Machine-learning estimates for known or invented materials (not simulated directly):

* HfZrRh2Sb2 in P21/c, Cr on Hf's site: ML-r2SCAN with HSE06 band edges (remark: further charges may be stable) (0/-) thermodynamic transition level above the valence band edge 0.5 eV
* Sr2GaSiP in No. 11, carbon atom occupying a phosphorus lattice site (CP): ML-HSE06 (remark: further charges may be stable) (0/-) thermodynamic transition level above the valence band edge 0.2 eV
* Ag2TeAs2Se5S in C2, Ag vacancy: ML-r2SCAN with HSE06 band edges (remark: further charges may be stable) (0/-) thermodynamic transition level above the valence band edge 0.1 eV
* Sr3P14 in No. 14, silicon atom occupying a phosphorus lattice site (SiP): ML-HSE06 (remark: further charges may be stable) (0/-) thermodynamic transition level above the valence band edge 0.7 eV
* SnPO3F in No. 14, sulfur atom occupying a fluorine lattice site (SF): ML-r2SCAN+rVV10 with HSE06 band edges (remark: further charges may be stable) (0/-) thermodynamic transition level above the valence band edge 1.6 eV
* antifluorite Mg2C, silicon atom occupying a magnesium lattice site (SiMg): ML-DD-RSH-CAM (remark: further charges may be stable) (0/-) thermodynamic transition level above the valence band edge 1.7 eV
* LaTaO4 in No. 13, tantalum vacancy (VTa): ML-r2SCAN with HSE06 band edges (remark: further charges may be stable) (0/-) thermodynamic transition level above the valence band edge 2.1 eV
* RbLaSnS4 in No. 19, nitrogen atom occupying a sulfur lattice site (NS): ML-HSE06 (remark: further charges may be stable) (0/-) thermodynamic transition level above the valence band edge 1.3 eV
* K2HfSi3O9 in No. 176, potassium vacancy (VK): ML-DD-RSH-CAM (remark: further charges may be stable) (0/-) thermodynamic transition level above the valence band edge 2.4 eV
* BaMg5Bi4 in No. 164, lithium atom occupying a magnesium lattice site (LiMg): ML-r2SCAN+rVV10 with HSE06 band edges (remark: further charges may be stable) (0/-) thermodynamic transition level above the valence band edge 0.0 eV
* GeSiTe3 in No. 14, tellurium-on-silicon antisite (TeSi): ML-HSE06 (remark: further charges may be stable) (0/-) thermodynamic transition level above the valence band edge 0.9 eV
* RbSm(CO3)2 in C2/c, C vacancy: ML-HSE06 (remark: further charges may be stable; 4f levels left out) (0/-) thermodynamic transition level above the valence band edge 3.0 eV
* LiBO2 in No. 122, ruthenium atom occupying a lithium lattice site (RuLi): ML-HSE06 (remark: further charges may be stable) (0/-) thermodynamic transition level above the valence band edge 6.6 eV
* Ag2ZnFe2S5 in No. 8, sulfur vacancy (VS): ML-r2SCAN with HSE06 band edges (remark: further charges may be stable) (0/-) thermodynamic transition level above the valence band edge 1.3 eV
* Sr2PF in No. 227, manganese atom occupying a strontium lattice site (MnSr): ML-r2SCAN with HSE06 band edges (remark: further charges may be stable) (0/-) thermodynamic transition level above the valence band edge 1.5 eV
* AsSe2 in No. 5, chlorine atom occupying a selenium lattice site (ClSe): ML-HSE06 (remark: further charges may be stable) (0/-) thermodynamic transition level above the valence band edge 1.4 eV